Estimates from a network trained on simulations for possibly hypothetical materials (not simulated directly):

| formula | symmetry | system | method | remark | result |
|---|---|---|---|---|---|
| (11-23)-oriented rhombohedral AlAsO₃ surface | R3m, rhombohedral | - | ML-r2SCAN | - | surface energy 1.0 J/m² |
| triclinic MnK₂SeCl₆ | P-1, triclinic | - | ML-r2SCAN+U+rVV10 | - | hole mass 2.3 m_e |
| triclinic PtIrSF₇ | P-1, triclinic | - | ML-r2SCAN+rVV10 | - | hole mass 7 m_e |
| tetragonal Ac₂NHTe | I-4m2, tetragonal | Va_N defect | ML-HSE06 | further charges may be stable | transition level above valence band (0/-1) 2.4 eV |